# Output of a DFT surrogate for materials that may not exist

With ML-r2SCAN, we obtain for Ti4Rh3 (I4/mmm) a bulk elastic modulus of 183 GPa.
Calculations on an Al<sub>3</sub>Co gate electrode on ZrO<sub>2</sub> with ML-r2SCAN (remark: a learned potential made the glass; this method failed a lab check) yield a Φ<sub>m</sub>,eff of 3.6 eV.
With ML-r2SCAN+rVV10, we obtain for glassy Al<sub>0.49</sub>Si<sub>0.33</sub>B<sub>0.18</sub>O<sub>1.66</sub> (remark: a learned potential made the glass) a Young's modulus E of 84 GPa.
Calculations on KSbSe2F6 (Aem2) with ML-r2SCAN yield a valence-band hole effective mass of 4 m_e.